Estimated by a model fitted to DFT

α-Pa(110) on an orthorhombic Sr3P4(110) substrate; ML-r²SCAN+rVV10 (remark: this method failed a lab check: work of separation); work of separation per unit area 2.09 J/m^2
fcc Th(110) on a hexagonal WB2(10-12) substrate; ML-r²SCAN+rVV10; work of separation per unit area 3.44 J/m^2
Cu(111)/calcite-type MgCO3(10−14) interface; ML-r²SCAN+rVV10 (remark: this method failed a lab check: a work of adhesion's change between two substrates); interface separation energy 0.53 J/m^2
cubic TaC(100) on a rock-salt LaBi(100) substrate; ML-r²SCAN+rVV10; work of separation per unit area 1.11 J/m^2